According to ML-r²SCAN, monoclinic LiAcNpO5 (100) [C2/c] has a surface energy per unit area of 0.7 J/m2.
At the ML-r²SCAN level, SrLaO4 [P4/nbm] shows an average LTC at 300 K excluding isotope scattering, from r2SCAN Boltzmann transport calculations of 4 W/m·K.
At the ML-r²SCAN level, a film of Sn3Pt on a-SiO2 (remark: a learned potential made the glass; this method failed a lab check) shows an effective work function of 4.2 eV.
At the ML-r²SCAN with HSE06 band edges level, Mg-site Nd (Nd_Mg) in rhombohedral MgZrN2 [R-3m] (Δμ at the growth limit of lowest defect ΔHf) (remark: further charges may be stable) shows an E_form (EF at midgap) of 0.0 eV.